ML-r2SCAN meta-GGA gives NaMgSbS₃ in #15 an optical permittivity ε_opt of 6.1.
ML-r2SCAN+rVV10 predicts that ordered Rb₀.₅Li₀.₅ScO₂ in #194 has a hole effective mass of 2.5 m_e.